Rough figures, taken from calculations and perturbed at random

With approximate r2SCAN, we obtain for the S_N-V_N pair with charge +2 in β-Si3N4 a migration enthalpy (in all three dimensions) of 5.16 eV. With approximate HSE06, we obtain for a Si atom occupying a P site in zinc-blende GaP a transition level above valence band (0/-1) of 0.38 eV. With approximate HSE06, we obtain for the nearest-neighbour pair of an interstitial F atom and one B atom in place of a host Si atom in 4H-SiC (remark: B_Si–F_i can rearrange into a lower defect) a E_B (neutral) of 3.3 eV. With approximate HSE06, we obtain for a single H interstitial immediately neighbouring the N vacancy in BN in F-43m (remark: v_N–H_i can rearrange into a lower defect; v_N can rearrange into a lower defect) a binding energy (positive if they attract) (between neutral defects) of 4.6 eV. Calculations on the Cl_Se-N_Se pair in zinc-blende ZnSe in F-43m with approximate HSE06 yield an energy lowering upon pairing, Cl_Se(+1) + N_Se(-1) → Cl_Se–N_Se(0) of 0.42 eV. With approximate HSE06, we obtain for Nb on Zr's site next to Sr on Zr's site in m-ZrO2 a ε(-2/-3) above the valence band maximum of 5.12 eV. With approximate HSE06, we obtain for an extra, interstitial F atom paired with a H interstitial in fluorite CaF2 a thermodynamic charge transition level (0/-2) from the valence band of 7.08 eV. Calculations on one Hf atom in place of a host Al atom and Zn occupying one Al site side by side in sapphire (Al2O3) with approximate HSE06 yield a transition level above valence band (+2/+1) of 0.05 eV. With approximate HSE06, we obtain for the first-neighbour pair formed by the Sc-on-Al substitution and one Si atom in place of a host Al atom in wurtzite AlN a transition level above valence band (0/-1) of 5.37 eV. Calculations on Ti_int, q = +2 in InGaAs2 in P-4m2 (ordered zinc-blende, unpaired electrons: 2) with approximate r2SCAN yield a migration energy (within the (0 0 1) plane) of 0.91 eV. With approximate r2SCAN, we obtain for Au_Ni with a neighbouring V_Ni in NiSi in Pnma (orthorhombic) a migration barrier (along [0 1 0]) of 2.32 eV. Calculations on the O monovacancy with the O monovacancy as its nearest neighbour in α-quartz SiO2 with approximate HSE06 (remark: at or just beyond a band edge in HSE06) yield a ε(-1/-2) referenced to the valence band edge of 8.42 eV. Calculations on substitutional W on the Hf site paired with Sr at a site normally held by Hf at nearest-neighbour distance in m-HfO2 with approximate HSE06 yield a 0/-1 level below the conduction band minimum of 2.69 eV. Calculations on F on the O sublattice adjacent to Mo on the In sublattice in bixbyite In2O3 in Ia-3 with approximate HSE06 yield an energy released by the reaction F_O(+1) + Mo_In(+1) → F_O–Mo_In(+2) of -0.31 eV. Calculations on the N_O substitutional defect in the first coordination shell of the Al_Sn substitutional defect in rutile SnO2 in P42/mnm with approximate HSE06 (remark: Al_Sn–N_O(+3) has rearranged away from the named sites) yield a ε(+3/-1) above the valence band maximum of 1.72 eV. With approximate HSE06, we obtain for F on O's site next to Ti on Hf's site in hafnon (HfSiO4) (remark: some electrons of F_O–Ti_Hf(-4) may be the host's own; the host may rearrange around F_O(-1)) a charge-conserving binding energy for F_O(-1) + Ti_Hf(-2) + e⁻ → F_O–Ti_Hf(-4) of -0.26 eV. Calculations on the W_Ta–V_Ta complex in TaN in P-6m2 (WC-type) with approximate r2SCAN yield a migration energy (along [0 0 1]) of 3.74 eV. With approximate HSE06, we obtain for the F_i-F_i complex in SiGe, ordered as zinc blende (the real alloy is random) (remark: F_i–F_i(0) can rearrange into a lower defect; at or just beyond a band edge in HSE06) a 0/-2 level relative to the VBM of 1.09 eV. Calculations on the 1NN complex of substitutional Sb on the Si site with Te on the Si sublattice in c-Si with approximate HSE06 yield an energy gain upon Sb_Si(+1) + Te_Si(0) + e⁻ → Sb_Si–Te_Si(0) of 0.48 eV. With approximate HSE06, we obtain for substitutional N on the O site next to a single F atom replacing O in InGaZnO4 in P2/m (an ordered alloy) (remark: F_O–N_O(+4) may not be converged; N_O(+5) may not be converged) an equilibrium binding energy at the valence band's top of -3.07 eV. With approximate HSE06, we obtain for substitutional Si on the Zn sublattice beside a Cu atom occupying a Zn site in wurtzite ZnO in P63mc a binding energy (positive if they attract) (Cu_Zn(0) + Si_Zn(+2) → Cu_Zn–Si_Zn(+2)) of 0.03 eV. With approximate HSE06, we obtain for the V_Sr-H_i complex in tetragonal SrTiO3 (remark: sensitive to the host's soft mode; the perfect host can distort, which the reference lacks; the host may rearrange around v_Sr(0)) a binding energy (positive if they attract) (between neutral defects) of 3.55 eV. With approximate HSE06, we obtain for a vacant Al site beside Sr in place of one La atom in rhombohedral LaAlO3 (remark: the host may rearrange around Sr_La–v_Al(0)) a 0/-4 level relative to the VBM of 1.59 eV. Calculations on substitutional Hf on the La site directly beside the O monovacancy in hexagonal La2O3 in P-3m1 with approximate HSE06 yield a transition level above valence band (+2/+1) of 4.02 eV. With approximate HSE06, we obtain for substitutional Zn on the Cu site adjacent to Cl substituting for O in cuprite Cu2O (remark: the host may rearrange around Cl_O–Zn_Cu(-2); the host may rearrange around Cl_O(-1)) a pair binding energy for a Fermi level at the conduction band's bottom of 0.7 eV. With approximate HSE06, we obtain for one Sn atom in place of a host Ga atom immediately neighbouring S substituting for N in wurtzite GaN in P63mc (remark: at or just beyond a band edge in HSE06) a thermodynamic charge transition level (+1/0) from the valence band of 3.5 eV. With approximate HSE06, we obtain for Ag on the Cd site next to Na substituting for Cd in zinc-blende CdTe in F-43m a (0/-2) level measured from the valence band maximum of 0.66 eV. Calculations on migration of interstitial Cl in LiTaO3 in R3c (rhombohedral, charge +1) with approximate r2SCAN yield a hopping barrier for long-range diffusion (in all three dimensions) of 0.81 eV. Calculations on a single P atom replacing Si paired with a single C atom replacing N at nearest-neighbour distance in sinoite (Si2N2O) with approximate HSE06 yield a binding energy (positive if they attract) (Fermi level at the valence band's top) of 0.16 eV. With approximate HSE06, we obtain for Hf interstitial with charge +1 in diamond (unpaired electrons: 1) (remark: In r2SCAN a form with the displaced host atom further from the guest, or the host further rearranged, lies up to 1.2 eV below the lowest compact form) a migration barrier (in all three dimensions) of 2.72 eV. Calculations on a complex of a Fe_Ga substitution and a Li_Ga substitution in β-Ga2O3 with approximate HSE06 yield a binding energy of the neutral pair of 0.32 eV. With approximate HSE06, we obtain for a complex of phosphorus substituting for sulfur and an extra, interstitial hydrogen atom in bulk 2H-MoS2 a neutral-state association energy of 2.95 eV.